Properties predicted by machine learning for materials that may not exist.

Task: estimate the ML-r²SCAN result for the Mo$_{3}$Nb/amorphous silica interface (remark: a learned potential made the glass).
Answer: work of adhesion W$_{ad}$ for rigid separation 1.92 J m⁻²

Q: What does an ML model of a dielectric-dependent hybrid + spin-orbit coupling give for BiAl0.25Sc0.75O3/AgNb0.25Sb0.75O3 on BaTiO3(001) (remark: this method failed a lab check)?
A: The barrier height for holes going from the first layer to the second layer is 0.30 eV.

Task: estimate the ML-r2SCAN+rVV10 with HSE06 band edges result for Ag(001) on K-ended KMgF3(001) (cubic perovskite structure).
Answer: E$_{c}$ − E$_{F}$ at the interface 5.30 eV

Task: estimate the ML-HSE06 + spin-orbit coupling result for the Ga$_{0.1875}$In$_{0.8125}$As/Al$_{0.125}$Ga$_{0.875}$As$_{0.5625}$Sb$_{0.4375}$ interface, strained to GaAs (001) (remark: this method failed a lab check).
Answer: barrier height for holes going from the first layer to the second layer -0.24 eV

Q: What does ML-RPBE give for the (100) surface of cubic SrCu$_{2}$Ga [Fm-3m, no. 225]?
A: The RPBE adsorption energy of CH$_{3}$ is 0.75 eV.

Q: What does ML-r²SCAN give for monoclinic Sr$_{2}$PuZrN$_{4}$ [P2/m, no. 10]?
A: The shear modulus G is 91 GPa.

Task: estimate the ML-r2SCAN and HSE06 result for CaAlBO4 [I-4].
Answer: static dielectric constant ε$_{0}$ 7.7

Q: What does ML-r2SCAN+rVV10 give for tetragonal V$_{4}$Co$_{5}$ [I4/mmm, no. 139]?
A: The bulk elastic modulus is 203 GPa.